Estimates for ideal, clean interfaces

Compound	Theory	Remark	Work of separation [J/m²]
La(111) deposited on rock salt-type LiCl(001)	ML-estimated r2SCAN+rVV10	this method failed a lab check: a work of adhesion's change between two substrates	0.41
P6/mmm VB₂(101̄2) on top of Pnma Nb₂C(201)	ML-estimated r2SCAN+rVV10	-	4.35
Cmcm TiSi₂(021) on top of I4/mmm Y₂BiO₂(101)	ML-estimated r2SCAN+rVV10	-	1.42
Cmcm CaAg(010) on top of Imm2 SrSi₆N₈(010)	ML-estimated r2SCAN+rVV10	this method failed a lab check: work of separation	1.89
I4/mcm Ta₂Ni(110) on top of P3̄m1 CaCd₂As₂(101̄1)	ML-estimated r2SCAN+rVV10	this method failed a lab check: work of separation	2.53
P2/c InTaO₄(010) on top of Pbca HfO₂(010)	ML-estimated r2SCAN+rVV10	-	2.88
Os(0001) deposited on β-NaFeO2-type LiGaO₂(100)	ML-estimated r2SCAN+rVV10	this method failed a lab check: a work of adhesion's change between two substrates	2.02
F4̄3m BeTe(110) on top of P4₃2₁2 Cu₂S(101)	ML-estimated r2SCAN+rVV10	-	0.54